Estimated by a model fitted to DFT

At the surrogate r2SCAN+rVV10 level, F4̄3m SiC (110) covered by P6₃/mmc Sr (101̄0) (remark: this method failed a lab check: work of separation) shows a work of separation of 2.04 J/m².

At the surrogate r2SCAN+rVV10 level, Cmcm Pd₃S (110) covered by I4/mmm TaNi₂ (112) shows a work of separation of 4.42 J/m².